Surrogate-model predictions

We ran ML-estimated r2SCAN+rVV10 on the Hf2Si(101)/NbP(001) interface and found that its work of separation is 4.28 J/m².